Surrogate-model predictions

silicon carbide (F-43m), diffusion of silicon-site bismuth via silicon vacancies, 3C, charge state +1 by surrogate HSE → migration barrier 7.05 eV
ZnTe (F-43m), C migration by the interstitial mechanism, zinc-blende, charge -2 by ML-r²SCAN → migration barrier 0.81 eV
boron arsenide (F-43m), diffusion of boron-site titanium via boron vacancies, zinc-blende, charge state -1 by estimated r²SCAN → migration barrier 3.78 eV
germanium dioxide (P4_2/mnm), diffusion of oxygen-site sulfur via oxygen vacancies, rutile, charge state 0 by ML-estimated r²SCAN → migration barrier 4.24 eV
germanium, diffusion of interstitial nickel, charge state +2 by ML-predicted HSE → migration barrier 0.49 eV
silicon, diffusion of interstitial scandium, charge state +1 by ML-predicted r²SCAN → migration barrier 1.57 eV